Learned estimates of DFT results for real and hypothetical materials (not simulated directly)

Calculations on a nitrogen substitutional on sulfur (N_S) in orthorhombic Cd3SeS2 in Fdd2 (in the growth limit that most favours this defect) with ML-r²SCAN+rVV10 with HSE06 band edges (remark: further charges may be stable) yield a formation energy with Fermi level in mid gap of 2.96 eV. With ML-r²SCAN, we obtain for KSrB5O9 in P21/c an energy of formation of -2.75 eV/atom. With ML-r²SCAN, we obtain for a neutral scandium monovacancy (V_Sc) in hexagonal Ba3ScN3 in P63/m (Sc-rich regime) a defect formation energy of 6.60 eV. With ML-r²SCAN+rVV10 with HSE06 band edges, we obtain for the MgPd(100)/CaCrO4(100) interface (remark: this method failed a lab check) an electron barrier of 0.22 eV.